According to ML-DFT-r2SCAN, TaHf on a-HfO2 (remark: a learned potential made the glass; this method failed a lab check) has an effective metal work function of 3.56 eV.

At the ML-r2SCAN, quasi-harmonic to first order level, LuSi12 (No. 225) shows a r²SCAN orientation-averaged coefficient of linear thermal expansion at 300 K of 5.2 10⁻⁶/K.

At the ML-r2SCANh level, Sr4As2O (No. 139) (remark: without LO-TO splitting) shows a maximum zone-center phonon frequency (no LO-TO splitting) of 359 cm^-1.

According to ML-r2SCAN+rVV10, LaMg(110) covered by KLaTe2(01-12) (remark: this method failed a lab check) has a work of separation per unit area of 0.95 J/m^2.

At the ML-r2SCAN+rVV10 level, a (100)-oriented BiCuRb2 surface (No. 63) (from the bulk band edges) shows an ionisation energy of 1.72 eV.

At the ML-r2SCAN+U level, VGaCa2O6 (No. 14) (remark: without LO-TO splitting) shows a maximum zone-center phonon frequency (no LO-TO splitting) of 798 cm^-1.

According to ML-r2SCAN+rVV10 with HSE06 band edges, As2Se3(010) with a VRh3(110) overlayer (remark: this method failed a lab check) has a Φ_Bn of 1.25 eV.

At the ML-r2SCAN+U level, a (22-1)-oriented Mg2Te3O8 surface (No. 15) (from the bulk band edges) shows an ionisation energy of 6.70 eV.

According to ML-G0W0 with spin-orbit coupling, Be2Sn2As3P (C2) has an estimated band gap of 1.39 eV.

According to ML-DFT-r2SCAN, Li2BF5 (No. 15) (at 300 kelvin) has an isotopically pure lattice thermal conductivity of 1.81 W/(m·K).

According to ML-DFT-r2SCAN, WSrScLiN4 (No. 14) has a static ε_r of 14.6.

At the ML-DFT-r2SCAN level, a (011)-oriented V3TiC surface (No. 62) shows a surface energy of 2.67 J/m^2.